Machine-learning estimates for materials that may not exist (not simulated directly).

* InGaP2 with an a-Ga2O3 overlayer: ML-r2SCAN with hybrid band edges (remark: a learned potential made the glass; this method failed a lab check) electron barrier -0.1 eV
* Al0.9375Ga0.0625As/In0.125Al0.875As0.9375P0.0625 on GaP(001): ML-HSE06 + spin-orbit coupling (remark: this method failed a lab check) hole barrier from the first layer into the second -0.1 eV
* a-Ge13Sn23Te64: ML-r2SCAN with HSE06's shift (remark: a learned potential made the glass; this method failed a lab check) estimated Tauc gap 0.3 eV
* HfY3Li3S8 (space group #166): ML-r2SCAN and HSE06 electronic permittivity 5.2
* Ru7Mn2Ca7 (space group #187): ML-r²SCAN (remark: without LO-TO splitting) highest zone-center phonon 312 cm⁻¹
* Ca2V2O7(101) on top of MoO3(100): ML-r2SCAN+rVV10 (remark: this method failed a lab check) work of separation 0.3 J/m²
* AgInTe2 (space group I-42d), Br on Te's site: ML-r2SCAN with HSE06 band edges (remark: further charges may be stable) transition level above valence band (+1/0) 0.9 eV
* ZnMgSe2 (space group #31), vanadium dopant on a magnesium site: an ML model of the study of a defect (r2SCAN+rVV10, against HSE06's band edges, with one trapped carrier's self-interaction removed) (remark: further charges may be stable) defect's formation energy in mid-gap, under the growth that favours it 0.9 eV
* Ca2GeAs2 (space group Cmc21), (100) surface: ML-r²SCAN adsorption energy of O by r2SCAN -0.8 eV
* La2Mg4N (space group #141): ML-r²SCAN estimated band gap 0.0 eV
* film of LuRh2(100) on ZnTe(110): ML-r2SCAN+rVV10 with HSE06 band edges (remark: this method failed a lab check) electron barrier 1.1 eV
* AlSc3La4O12 (space group #2): ML-r²SCAN bulk modulus 172 GPa